Compound  Symmetry  Case  Functional  Remark  Result
a-ZrO₂ with a MoZr metal gate, with 2 interfacial O atoms per nm²  -  -  ML-r2SCAN meta-GGA  a learned potential made the glass; this method failed a lab check  eWF 3.71 eV
NiB/GaSb(100) interface  -  -  ML-r²SCAN with HSE06 band edges  this method failed a lab check  n-type SBH 0.36 eV
Ca₃Y₇TiNb₃Ge₁₀  Pmm2, No. 25  -  ML-r2SCAN meta-GGA  -  incompressibility 82 GPa
AlFe2Ni3P3Os3  P4/nmm  (001) surface  ML-r2SCAN meta-GGA  -  surface energy σ 1.83 J/m²